Rough figures, taken from calculations and perturbed at random.

The approximate r2SCAN meta-GGA value of the migration barrier (in all three dimensions) for Mo interstitial migration in Sc₂O₃ (Ia3̄, bixbyite, charge state +2, unpaired electrons: 2) is 2.33 eV.
The approximate HSE06 hybrid DFT data give the migration barrier (in all three dimensions) for In interstitial migration in AlAs (F4̄3m, zinc-blende, charge state +1) as 0.69 eV.
Evaluating the migration barrier (in all three dimensions) for As interstitial migration in CaF₂ (Fm3̄m, fluorite-type, charge state +3) (remark: 3 of the search's elastic bands or relaxations gave no result, which could hide a lower path; r2SCAN's barrier changed by -0.37 eV from the smaller supercell to the larger, so it may not be converged in the cell's size; The lowest form's or the saddle's largest moves, in the smaller cell and then in HSE06, add up to over 0.8 Å, so HSE06's value is less sure) with approximate r2SCAN meta-GGA gives 2.6 eV.
Applied to Ti migration by the vacancy mechanism in HfO2 (P21/c, monoclinic, on Hf's site, paired with a vacancy of Hf, charge -4), approximate r2SCAN meta-GGA gives the migration barrier (along [0 0 1]) as 2.57 eV.
Approximate r2SCAN meta-GGA puts the migration barrier (in all three dimensions) for Fe interstitial migration in Si (Fd3̄m, diamond-cubic, charge state +1, unpaired electrons: 3) (remark: The lowest form's or the saddle's largest moves, in the smaller cell and then in HSE06, add up to over 0.8 Å, so HSE06's value is less sure) at about 0.5 eV.
Note on F interstitial migration in SiC (P6₃mc, 4H, charge state +1): migration barrier (within the (0 0 1) plane) with approximate r2SCAN meta-GGA is about 1.83 eV.
In this work, the migration barrier (at least along [0 0 1]) for Ru interstitial migration in ZrSiO₄ (I4₁/amd, zircon-type, charge state +1, unpaired electrons: 1) (remark: If the spin changes on the way, to 3 unpaired electrons, the barrier in r2SCAN could be as low as 1.00 eV; If the spin changes on the way, to 3 unpaired electrons, the barrier in HSE06 could be as low as 1.02 eV) at the approximate r2SCAN meta-GGA level is 1.58 eV.
We report the approximate r2SCAN meta-GGA migration barrier (within the (1 1 1) plane) for As interstitial migration in CaF₂ (Fm3̄m, fluorite-type, charge state -1) as about 0.18 eV.
With the approximate r2SCAN meta-GGA functional, the migration barrier (within the (0 0 1) plane) for H migration by the interstitial mechanism in SnO (P4/nmm, tetragonal, charge +1) works out to 0.5 eV.
Approximate HSE06 hybrid DFT predicts the migration barrier (in all three dimensions) for Pd interstitial migration in Y₂O₃ (Ia3̄, bixbyite, charge state 0) to be 0.53 eV.
The approximate r2SCAN meta-GGA functional places the migration barrier (in all three dimensions) for P interstitial migration in AlN (P6₃mc, wurtzite, charge state -1) at 1.33 eV.
Entry for vacancy-assisted diffusion of substitutional Zr on Hf sites in HfO₂ (P2₁/c, monoclinic, charge state -4): approximate HSE06 hybrid DFT migration barrier (along [0 0 1]) = 3.3 eV.
Modelling N interstitial migration in ZrSiO₄ (I4₁/amd, zircon-type, charge state +3) with approximate r2SCAN meta-GGA, one finds that the migration barrier (in all three dimensions) is 2.8 eV.
The predicted migration barrier (in all three dimensions) for Co migration by the interstitial mechanism in GaAs (F-43m, zinc-blende, charge +1, unpaired electrons: 2) (remark: The search reached its limit of time before it had tried every likely hop, so a lower path is likelier than usual), using approximate HSE06 hybrid DFT, is 0.58 eV.
In approximate r2SCAN meta-GGA, the migration barrier (in all three dimensions) associated with vacancy-assisted diffusion of substitutional Ca on B sites in BN (F4̄3m, zinc-blende, charge state -4) is 3.80 eV.
Entry for Si interstitial migration in AlN (P6₃mc, wurtzite, charge state 0): approximate r2SCAN meta-GGA migration barrier (within the (0 0 1) plane) = about 1.06 eV.
Applied to Cl interstitial migration in LiTaO₃ (R3c, rhombohedral, charge state -1) (remark: In r2SCAN another form that isn't compact lies up to 0.3 eV below the one that the barrier counts from), approximate r2SCAN meta-GGA gives the migration barrier (in all three dimensions) as about 0.65 eV.
